Formula & Symmetry & Functional & ε$_2$ at 1.5 eV excluding the intraband (Drude) term \\
\hline
V6PdIn & Pm-3 & ML-r2SCAN & 41 \\
Ba$_3$La$_3$YCoSi$_{11}$ & No. 63 & ML-r2SCAN & 20 \\